## cubic CdS(110) on a cubic Ni(111) substrate
ML-r²SCAN+rVV10 results
remark: this method failed a lab check
work of separation: 1.82 J/m^2